crystal & theory & remark & work of separation [J/m²] \\
\hline
Co (0001) in contact with Mo2C (110) & ML-r2SCAN+rVV10 & this method failed a lab check & 4.07 \\